Estimated by a model fitted to DFT

## TmIn3(110)/WN(10-10)
ML-estimated r2SCAN+rVV10 results
work of separation: 1.84 J/m²

## I4/mmm Gd2BiO2(103) on Fm-3m La(100)
ML-estimated r2SCAN+rVV10 results
work of separation: 2.01 J/m²

## TaIr3(110)/NbAs(103)
ML-estimated r2SCAN+rVV10 results
work of separation: 3.77 J/m²

## HfW2(100)/V3Si(100)
ML-estimated r2SCAN+rVV10 results
work of separation: 5.59 J/m²